According to ML-r²SCAN+rVV10, Cs3FeS3 (space group P21/c, no. 14) has a F_vib(100 K) of 16 meV/atom.
According to ML-r2SCAN, Ba4OPt (space group Cmcm, no. 63) has a worst-axis resistivity scaling figure of merit ρ0 × λ of 71 ×10⁻¹⁶ Ω m².
According to ML-r²SCAN with HSE06's shift, Si0.77Ta0.23O2.12 glass (remark: a learned potential made the glass; this method failed a lab check) has a n at 633 nm of 1.60.
According to ML-r2SCAN, Fe4Pt3Sn (space group I4/mmm, no. 139) has an atomisation energy per atom including spin-orbit effects of 4.8 eV per atom.
At the ML-r2SCAN level, Y3LuSn2C (space group Immm) shows an absorptive part of the interband relative permittivity at 0.5 eV of 17.
According to ML-r2SCAN, Au4Cu3Ga3Zn13 (space group Cmmm, no. 65) has a reflectivity at 650 nm of 75 %.
According to ML-r2SCAN, AuGdTl (space group Pnma, no. 62) has an electronic DOS at the Fermi energy of 0.46 per eV per atom.
At the ML-r²SCAN+rVV10 level, a CdP2(100) slab (space group I4122, no. 98) shows an isotropic part of the surface stress tensor (positive for tension) of 0.0 N/m.
According to ML-r2SCAN, Al2LaPtRh (space group C2/m, no. 12) has a width of the hyperbolic region of 0.00 eV.
At the ML-r²SCAN with HSE06 band edges level, a Mg substitutional on Cu (Mg_Cu) in CuHoS2 (space group Pnma, no. 62) (defect formation energy minimized over growth conditions) (remark: further charges may be stable) shows a formation energy (charge 0, Fermi level at VBM) of 2.4 eV.
According to ML-r2SCAN, Br7ClEr8O32Te8 (space group P21/c, no. 14) has an elastic constant C11 of 97 GPa.
According to ML-r2SCAN, Bi2Hf3Sn3Y (space group Cmmm, no. 65) has an elastic constant C44 of 44 GPa.
According to ML-r2SCAN, Ta4ScSn2 (space group R-3m) has an absorptive part of the interband relative permittivity at 1 eV of 32.
At the ML-r2SCAN level, HfO4Zn2 (space group C2, no. 5) shows a (k_t²)_max of 0.5 %.
According to ML-r²SCAN+rVV10 shifted to the HSE06 gap, PbAcN2I (space group P21/m) has an ideal PCE at 0.5 μm absorber thickness (direct transitions only) of 9 %.
According to ML-r²SCAN+rVV10, CoAuTe4 (space group P-62m) has an absorptive part of the interband relative permittivity at 1 eV of 35.
According to ML-r²SCAN+U+rVV10 shifted to the HSE06 gap, C12H24I2N4NiO18Sr2 (space group P-1, no. 2) has an estimated absorption onset energy minus bandgap of 0.21 eV.
At the ML-r2SCAN level, ZrAg5Si7 (space group Imm2) shows an imaginary part of the relative permittivity at 633 nm of 26.
According to ML-r2SCAN, Al3PdTh (space group I4mm, no. 107) has an electrical resistivity times electron MFP of 17 ×10⁻¹⁶ Ω m².
At the ML-r2SCAN level, BCaIr2Nb (space group P4/mmm, no. 123) shows an elastic constant C66 of 58 GPa.
According to ML-r²SCAN+U, NbVSi2As4O18 (space group P4nc) has an energy advantage of parallel spin alignment over the best alternative arrangement of -2 meV per magnetic atom.
According to ML-r2SCAN, GeNiSe9Si2Sn4 (space group C2/m, no. 12) (at T = 300 K) has a Λ_median of heat-carrying phonons of 10 nm.
At the ML-r²SCAN+U level, CsO3Ta (space group R-3c, no. 167) shows an estimated minimum vertical gap between the valence and conduction bands of 3.9 eV.
According to ML-r2SCAN, Pt8Al2Si (space group C2/m) has an absorptive part of the interband relative permittivity at 1 eV of 40.